CaTcH9 in P63/mmc by ML-r²SCAN shifted to the HSE06 gap -> n⊥c (λ = 589 nm) 2.09
Mg₃Ir₂Cu in Cmmm by ML-r2SCAN -> Poisson's ratio ν 0.279